Estimates for ideal, clean interfaces

crystal & method & remark & work of separation per unit area [J/m2] \\
\hline
rhombohedral perovskite LaCuO3(11-20)/cubic ErAuSn(110) & ML-estimated r2SCAN+rVV10 & this method failed a lab check: work of separation & 3.6 \\